## MgNi4S5 (P63/mmc), (20-21) surface, from the bulk band edges
ML-DFT-HSE06 results
electron affinity: 4.25 eV

## langasite-type La3Ga5SnO14, (10-10)-oriented surface, from the bulk band edges
ML-DFT-r2SCAN results
electron affinity: 3.40 eV